Properties predicted by machine learning for real and hypothetical materials.

1. NiSi2(111) grown on Ir(110), coincidence cell 3: ML-r2SCAN+rVV10 minimum interfacial distance 2.28 Å
2. BeSiN2(010) grown on CuAu3(110): ML-r2SCAN+rVV10 minimum interfacial distance 1.98 Å
3. BaAgSb(10-10) grown on In2O3(100): ML-r2SCAN+rVV10 minimum interfacial distance 2.14 Å
4. Na(100) grown on ZnGa2O4(110): ML-r2SCAN+rVV10 minimum interfacial distance 2.20 Å
5. BiOI(001) grown on In2Si2O7(110): ML-r2SCAN+rVV10 minimum interfacial distance 3.15 Å
6. Pm-3m Mg3NF3(100) on C2/m MgV2O6(10-1): ML-r2SCAN+rVV10 minimum interfacial distance 1.95 Å
7. tetragonal BaTiO3(100) grown on PtGeSe(010): ML-r2SCAN+rVV10 minimum interfacial distance 2.81 Å
8. NdZn(100) grown on TbZn(110): ML-r2SCAN+rVV10 minimum interfacial distance 2.71 Å
9. monoclinic ZrO2(110) grown on cubic CdSe(110): ML-r2SCAN+rVV10 minimum interfacial distance 2.20 Å
10. P-1 Bi4O7(010) on Pn-3m Ag2O(100): ML-r2SCAN+rVV10 minimum interfacial distance 2.13 Å
11. NiAl(110) grown on BiTi8O7(010): ML-r2SCAN+rVV10 minimum interfacial distance 2.32 Å
12. Lu(0001) grown on TeO2(100): ML-r2SCAN+rVV10 minimum interfacial distance 2.04 Å
13. TaMoN(001) grown on PdCoO2(01-12): ML-r2SCAN+rVV10 minimum interfacial distance 2.04 Å
14. PrMg2(100) grown on CaSe(100): ML-r2SCAN+rVV10 minimum interfacial distance 2.83 Å
15. BaNb4O6(001) grown on Mg2Sn(111): ML-r2SCAN+rVV10 minimum interfacial distance 2.06 Å
16. Ti5Si4(001) grown on fcc Co(111): ML-r2SCAN+rVV10 minimum interfacial distance 2.23 Å